We used a machine-learned model to estimate what the named method would give for every value below; these are not calculations or measurements. Some random noise has been added.

The value we adopt for the ML-HSE06 hybrid DFT binding energy of the complex for neutral pair from neutral constituents (isolated defects minus complex) of the Be–Ta complex (Be_Si–Taᵢ) in zinc-blende Si₀.₅Ge₀.₅ (atomically ordered alloy) is 1.9 eV.
The entry for the vacancy–tantalum complex (V$_{\mathrm{As}}$–Ta$_{\mathrm{i}}$) in zincblende gallium arsenide (No. 216) records the ML-HSE06 hybrid DFT binding energy (positive if they attract) (between neutral defects) as about 2.63 eV.
With exchange and correlation described by ML-r2SCAN meta-GGA, the interface segregation energy (lowest-energy interface site minus semiconductor bulk site) for the tantalum interstitial at the plane of contact between PtSi and Ge (111) (remark: an idealized interface) is -2.6 eV.
For reference, the ML-HSE06 hybrid DFT association energy (> 0 is attractive) for neutral defects for a pair made of a substitutional Cu impurity at the Si site and a substitutional Mg impurity at the Si site (Cu_Si–Mg_Si) in 4H-SiC (No. 186) is about 0.33 eV.
If ML-HSE06 hybrid DFT is used for Br on O's site next to interstitial N in cubic Sc2O3 (Ia-3), the resulting binding energy (positive if they attract) (between neutral defects) is 2.97 eV.
For interstitial H next to interstitial Nb in monoclinic HfO2 (P21/c), ML-HSE06 hybrid DFT gives the E_b (energy released on pairing) for neutral defects as 1.2 eV.
Turning to a nearest-neighbor N_i–Nb_i pair in 2H-moly disulfide (P6_3/mmc), the ML-HSE06 hybrid DFT E_bind (neutral pair from neutral constituents, positive means attraction) amounts to 3.1 eV.
At the ML-r2SCAN meta-GGA level, the solute segregation energy (energy with the dopant at its preferred interface site less that with it in the semiconductor) for the a-Al$_2$O$_3$/Si (100) interface with an interstitial molybdenum atom (remark: an idealized interface; a learned potential made the glass) is 0.0 eV.
The ML-HSE06 hybrid DFT binding energy (positive if they attract) (between neutral defects) for a complex of a substitutional lanthanum atom and a substitutional fluorine atom (La_Si–F_Si) in diamond cubic silicon (Fd-3m) is about 4.0 eV.
